# Output of a DFT surrogate for known or invented materials (not first-principles results)

GaSb/Al<sub>x</sub>Ga<sub>1−x</sub>Sb (x = 0.75) heterojunction (substrate: InP<sub>0.5625</sub>Sb<sub>0.4375</sub>(001)) by ML-HSE06 + SOC (remark: this method failed a lab check) -> electron barrier from the first layer into the second 0.5 eV
AlAs/InP heterojunction (substrate: InP(001)) by ML-HSE06 + SOC (remark: this method failed a lab check) -> electron barrier from the first layer into the second -0.3 eV